Output of a DFT surrogate for possibly hypothetical materials:

We ran ML-r²SCAN+rVV10 on Cu(111) on ZrSi(111) (remark: this method failed a lab check) and found that its W_sep is 2.97 J/m^2.

When the interface of CaHfO3 with BaSn0.5Ge0.5O3, (001) orientation, at the in-plane lattice constant of LaScO3 is calculated with an ML model of a dielectric-dependent hybrid+SOC (remark: this method failed a lab check), the valence band offset of the first layer with respect to the second layer is -0.22 eV.

We ran ML-r²SCAN+rVV10 on Ca2AuP (space group R-3m, #166) and found that its predicted band-gap energy is 0.80 eV.

We ran ML-HSE06 on Cs5Ba4Al2Ni3AgO15 (space group P-1, #2) and found that its predicted band-gap energy is 2.27 eV.

We ran ML-r2SCAN on K6Zn3Ir4Pd2O18 (space group P-1, #2) and found that its shear modulus G is 29.1 GPa.

We ran ML-r2SCAN on amorphous nickel-iron-boron (49 at.% Ni, 15 at.% Fe and 36 at.% B) (remark: a learned potential made the glass) and found that its ρ is 7.61 g/cc.

When a (010)-oriented Hf5TaC5 surface (space group C2/m, #12) is calculated with ML-RPBE, the energy of nitrogen adsorption with the revised Perdew–Burke–Ernzerhof (RPBE) functional is -2.88 eV.

We ran ML-r²SCAN+rVV10 on amorphous Nb-Al-O (cation ratio Nb:Al = 74:26) (remark: a learned potential made the glass) and found that its ρ is 4.05 g/cc.